A fitted model's guesses for known or invented materials (not first-principles results):

Calculations on amorphous HfO2-Ta2O5-Al2O3-ZrO2 (molar ratio 51.9:14.6:12:21.5) with ML-r2SCAN+rVV10 (remark: a learned potential made the glass) yield a mass per unit volume of 7.5 g/cm³.
With ML-r2SCAN+rVV10, we obtain for amorphous SiO2-B2O3 (molar ratio 98:2) (remark: a learned potential made the glass) a mass per unit volume of 2.2 g/cm³.
Calculations on amorphous Se82S12Ge6 with ML-r2SCAN+rVV10 (remark: a learned potential made the glass) yield a mass per unit volume of 3.9 g/cm³.
With ML-r2SCAN+rVV10, we obtain for amorphous Al2O3-BaO (molar ratio 73.9:26.1) (remark: a learned potential made the glass) a mass per unit volume of 3.5 g/cm³.
With ML-r2SCAN+rVV10, we obtain for amorphous ZnO-Ga2O3 (molar ratio 85.1:14.9) (remark: a learned potential made the glass) a mass per unit volume of 5.4 g/cm³.
With ML-r²SCAN, we obtain for amorphous Co61Si18Y11B10 (remark: a learned potential made the glass) a mass per unit volume of 6.9 g/cm³.
Calculations on amorphous Ag58Ge24Si18 with ML-r2SCAN+rVV10 (remark: a learned potential made the glass) yield a mass per unit volume of 7.7 g/cm³.
With ML-r2SCAN+rVV10, we obtain for amorphous HfO2-B2O3-SiO2 (molar ratio 57.8:20.5:21.7) (remark: a learned potential made the glass) a mass per unit volume of 5.8 g/cm³.
With ML-r²SCAN, we obtain for amorphous Ni91H9 (remark: a learned potential made the glass) a mass per unit volume of 8.7 g/cm³.
Calculations on amorphous Ge46Te33Se21 with ML-r2SCAN+rVV10 (remark: a learned potential made the glass) yield a mass per unit volume of 5.2 g/cm³.
With ML-r2SCAN+rVV10, we obtain for amorphous Nb2O5-GeO2 (molar ratio 68.1:31.9) (remark: a learned potential made the glass) a mass per unit volume of 4.0 g/cm³.
With ML-r²SCAN, we obtain for amorphous Ir50Ti42B8 (remark: a learned potential made the glass) a mass per unit volume of 12.7 g/cm³.
Calculations on amorphous Hf0.8B0.14Zr0.06O1.03N0.6 with ML-r2SCAN+rVV10 (remark: a learned potential made the glass) yield a mass per unit volume of 8.9 g/cm³.
With ML-r²SCAN, we obtain for amorphous Ni56Pt29Al15 (remark: a learned potential made the glass) a mass per unit volume of 12.4 g/cm³.
With ML-r2SCAN+rVV10, we obtain for amorphous Te51Sb44Se5 (remark: a learned potential made the glass) a mass per unit volume of 5.8 g/cm³.
Calculations on amorphous La92Si8 oxide with ML-r2SCAN+rVV10 (remark: a learned potential made the glass) yield a mass per unit volume of 6.1 g/cm³.